Neural-network predictions for possibly hypothetical materials (not first-principles results):

amorphous Ga29As6Te65 was studied in ML-r²SCAN+rVV10 (remark: a learned potential made the glass), where its ρ equals 5.37 g cm⁻³.